{"formula": "amorphous Sc0.8Zr0.2O1.37N0.15 on GaN", "xc": "ML-r²SCAN with hybrid band edges", "remark": "a learned potential made the glass; this method failed a lab check", "conduction band discontinuity (insulator minus the semiconductor) [eV]": 1.43}
{"formula": "a-P0.7Ta0.3O2.5/4H-SiC stack", "xc": "ML-r²SCAN with hybrid band edges", "remark": "a learned potential made the glass; this method failed a lab check", "conduction band discontinuity (insulator minus the semiconductor) [eV]": 2.54}
{"formula": "a-Lu0.9Sc0.1O2.06N0.23/InGaP2 stack", "xc": "ML-r²SCAN with hybrid band edges", "remark": "a learned potential made the glass; this method failed a lab check", "conduction band discontinuity (insulator minus the semiconductor) [eV]": 1.71}
{"formula": "amorphous Si0.7La0.3O1.13N0.48 on GaN", "xc": "ML-r²SCAN with hybrid band edges", "remark": "a learned potential made the glass; this method failed a lab check", "conduction band discontinuity (insulator minus the semiconductor) [eV]": 2.59}
{"formula": "a-Ho0.6Al0.4O1.5/4H-SiC stack", "xc": "ML-r²SCAN with hybrid band edges", "remark": "a learned potential made the glass; this method failed a lab check; 4f levels left out", "conduction band discontinuity (insulator minus the semiconductor) [eV]": 0.52}
{"formula": "a-In0.6Ta0.4O1.9/GaN stack", "xc": "ML-r²SCAN with hybrid band edges", "remark": "a learned potential made the glass; this method failed a lab check", "conduction band discontinuity (insulator minus the semiconductor) [eV]": -0.13}
{"formula": "a-GaO1.29N0.14/GaN stack", "xc": "ML-r²SCAN with hybrid band edges", "remark": "a learned potential made the glass; this method failed a lab check", "conduction band discontinuity (insulator minus the semiconductor) [eV]": 0.27}
{"formula": "amorphous Y0.8B0.2O1.5 on GaN", "xc": "ML-r²SCAN with hybrid band edges", "remark": "a learned potential made the glass; this method failed a lab check", "conduction band discontinuity (insulator minus the semiconductor) [eV]": 1.87}